Machine-learning estimates, not calculations

monoclinic ZrO<sub>2</sub>, As atom occupying an O lattice site next to a Ti atom occupying a Zr lattice site | surrogate HSE06 hybrid DFT | complex binding energy (isolated defects minus complex) for As<sub>O</sub>′ + Ti<sub>Zr</sub>′ → (As<sub>O</sub>–Ti<sub>Zr</sub>)′′ 0.22 eV
rutile GeO<sub>2</sub> [P4<sub>2</sub>/mnm], Nb atom occupying a Ge lattice site next to a Sb atom occupying a Ge lattice site | ML-HSE06 hybrid DFT | complex binding energy (isolated defects minus complex) for Nb<sub>Ge</sub><sup>•</sup> + Sb<sub>Ge</sub><sup>•</sup> → (Nb<sub>Ge</sub>–Sb<sub>Ge</sub>)<sup>••</sup> -0.29 eV
B1 MgO, O vacancy next to a Cu interstitial defect | ML-estimated HSE06 hybrid DFT | complex binding energy (isolated defects minus complex) for V<sub>O</sub><sup>••</sup> + Cu<sub>i</sub><sup>•</sup> → (V<sub>O</sub>–Cu<sub>i</sub>)<sup>•••</sup> -0.24 eV
monoclinic ordered Hf<sub>0.5</sub>Zr<sub>0.5</sub>O<sub>2</sub> [Pc], Li atom occupying a Zr lattice site next to a Sb atom occupying a Zr lattice site, alloy with ordered site occupancy | ML-estimated HSE06 hybrid DFT | complex binding energy (isolated defects minus complex) for Fermi energy at the conduction band edge -0.35 eV
monoclinic HfO2 [P21/c], vacancy of Hf next to interstitial N | ML-estimated HSE06 hybrid DFT | complex binding energy (isolated defects minus complex) for V<sub>Hf</sub>′′′′ + N<sub>i</sub>′ → (V<sub>Hf</sub>–N<sub>i</sub>)′′′′′ -0.01 eV
diamond cubic Si, Al on a lattice site next to a N interstitial defect | ML-predicted HSE06 hybrid DFT | complex binding energy (isolated defects minus complex) for Al<sub>Si</sub>′ + N<sub>i</sub><sup>•</sup> → (Al<sub>Si</sub>–N<sub>i</sub>)<sup>×</sup> 1.15 eV
Ge-I, As on a lattice site next to Pt on a lattice site | ML-estimated HSE06 hybrid DFT | complex binding energy (isolated defects minus complex) for As<sub>Ge</sub><sup>•</sup> + Pt<sub>Ge</sub>′′ → (As<sub>Ge</sub>–Pt<sub>Ge</sub>)′ 0.83 eV
α-Al2O3 [R-3c], Li on Al's site next to Si on O's site | estimated HSE06 hybrid DFT | complex binding energy (isolated defects minus complex) for Li<sub>Al</sub>′′ + Si<sub>O</sub><sup>••</sup> → (Li<sub>Al</sub>–Si<sub>O</sub>)<sup>×</sup> 2.96 eV
CuAu-type In<sub>0.5</sub>Ga<sub>0.5</sub>As, Lu atom occupying a Ga lattice site next to a Sr atom occupying an In lattice site, alloy with ordered site occupancy | ML-estimated HSE06 hybrid DFT | complex binding energy (isolated defects minus complex) for neutral defects -0.12 eV
beta-Si<sub>3</sub>N<sub>4</sub> [P6<sub>3</sub>/m], N vacancy next to a vanadium interstitial defect | ML-estimated HSE06 hybrid DFT | complex binding energy (isolated defects minus complex) for V<sub>N</sub>′ + vanadium<sub>i</sub><sup>•</sup> → (V<sub>N</sub>–vanadium<sub>i</sub>)<sup>×</sup> 3.6 eV
hexagonal BN, Ga atom occupying a B lattice site next to a N antisite on the B site | ML-predicted HSE06 hybrid DFT | complex binding energy (isolated defects minus complex) for Ga<sub>B</sub><sup>×</sup> + N<sub>B</sub><sup>•</sup> → (Ga<sub>B</sub>–N<sub>B</sub>)<sup>•</sup> 0.57 eV
zinc-blende Si<sub>0.5</sub>Ge<sub>0.5</sub>, Be interstitial defect next to a F interstitial defect, alloy with ordered site occupancy | ML-estimated HSE06 hybrid DFT | complex binding energy (isolated defects minus complex) for neutral defects 1.02 eV
wurtzite ZnO [P63mc], Be on Zn's site next to Ge on Zn's site | ML-predicted HSE06 hybrid DFT | complex binding energy (isolated defects minus complex) for neutral defects 0.15 eV
hafnon (HfSiO<sub>4</sub>), Ge atom occupying a Si lattice site next to a Ti atom occupying a Si lattice site | ML-HSE06 hybrid DFT | complex binding energy (isolated defects minus complex) for Ge<sub>Si</sub>′′ + Ti<sub>Si</sub>′ → (Ge<sub>Si</sub>–Ti<sub>Si</sub>)′′′ -0.25 eV
zircon-type ZrSiO<sub>4</sub>, Fe atom occupying a Zr lattice site next to a La atom occupying a Si lattice site | ML-predicted HSE06 hybrid DFT | complex binding energy (isolated defects minus complex) for Fe<sub>Zr</sub>′ + La<sub>Si</sub><sup>×</sup> → (Fe<sub>Zr</sub>–La<sub>Si</sub>)′ 1.14 eV
monoclinic Ga<sub>2</sub>O<sub>3</sub>, Ga vacancy next to a Na interstitial defect | surrogate HSE06 hybrid DFT | complex binding energy (isolated defects minus complex) for V<sub>Ga</sub><sup>×</sup> + Na<sub>i</sub><sup>•</sup> → (V<sub>Ga</sub>–Na<sub>i</sub>)<sup>•</sup> 1.37 eV
bixbyite Sc<sub>2</sub>O<sub>3</sub>, Sc vacancy next to a Li interstitial defect | ML-estimated HSE06 hybrid DFT | complex binding energy (isolated defects minus complex) for Fermi energy at the conduction band edge 2.07 eV
CaF2 [Fm-3m], Ge on Ca's site next to interstitial Na | ML-HSE06 hybrid DFT | complex binding energy (isolated defects minus complex) for Fermi energy at mid-gap 0.38 eV
ceria (CeO2) [Fm-3m], Ga on Ce's site next to Nb on Ce's site | ML-estimated HSE06 hybrid DFT | complex binding energy (isolated defects minus complex) for Ga<sub>Ce</sub>′ + Nb<sub>Ce</sub>′ → (Ga<sub>Ce</sub>–Nb<sub>Ce</sub>)′′ 0.34 eV
wurtzite AlN [P63mc], B on Al's site next to K on Al's site | ML-predicted HSE06 hybrid DFT | complex binding energy (isolated defects minus complex) for neutral defects 1.27 eV
B3 AlAs, P atom occupying an Al lattice site next to a Cu interstitial defect | estimated HSE06 hybrid DFT | complex binding energy (isolated defects minus complex) for neutral defects 0.9 eV
wurtzite GaN, Na atom occupying a Ga lattice site next to a P atom occupying a N lattice site | estimated HSE06 hybrid DFT | complex binding energy (isolated defects minus complex) for Na<sub>Ga</sub>′ + P<sub>N</sub><sup>×</sup> → (Na<sub>Ga</sub>–P<sub>N</sub>)′ 0.57 eV
4H-SiC, C vacancy next to a Li interstitial defect | ML-predicted HSE06 hybrid DFT | complex binding energy (isolated defects minus complex) for V<sub>C</sub><sup>•</sup> + Li<sub>i</sub><sup>•</sup> → (V<sub>C</sub>–Li<sub>i</sub>)<sup>••</sup> 0.8 eV
zinc-blende CdTe [F-43m], vacancy of Cd next to interstitial Co | estimated HSE06 hybrid DFT | complex binding energy (isolated defects minus complex) for neutral defects 2.09 eV